Estimated by a model fitted to DFT

| formula | space group | case | theory | remark | result |
|---|---|---|---|---|---|
| wurtzite BeO | - | 1NN complex of the Hf-on-Be substitution with substitutional Ga on the O site | estimated HSE06 | - | binding energy (positive if they attract) (Ga_O(-2) + Hf_Be(0) → Ga_O–Hf_Be(-2)) 3.38 eV |
| silicon | - | interstitial Si atom adjacent to Pt on the Si sublattice | surrogate HSE06 | shallow levels aren't counted | thermodynamic 0/-1 level above the valence band 0.93 eV |
| LaAlO3 | R-3c | Zr migration by the interstitial mechanism, rhombohedral, charge +4 | ML-predicted r2SCAN | - | migration enthalpy 3.18 eV |
| θ-Al2O3 | - | Zn_Al-F_i pair | ML-predicted HSE06 | - | complex binding energy, Zn_Al(0) + F_i(+1) → Zn_Al–F_i(+1) 0.42 eV |
| zircon-type ZrSiO4 | - | Ta in place of one Si atom next to an extra, interstitial Fe atom | ML-predicted HSE06 | - | binding energy (positive if they attract) (Ta_Si(-1) + Fe_i(-1) + e⁻ → Ta_Si–Fe_i(-3)) 1.08 eV |
| GaAs | F-43m | P_As + V_As complex in the +3 charge state, zinc-blende | ML-estimated r2SCAN | - | migration barrier 2.01 eV |
| La2O3 | P-3m1 | interstitial C diffusion, hexagonal, charge 0 | ML-estimated r2SCAN | - | energy barrier for diffusion (excluding formation) 1.64 eV |
| 2H-WSe2 | - | 1NN complex of the Ti_W substitutional defect with the Li_i defect | surrogate HSE06 | - | energy gain upon Ti_W(-2) + Li_i(+1) → Ti_W–Li_i(-1) 0.87 eV |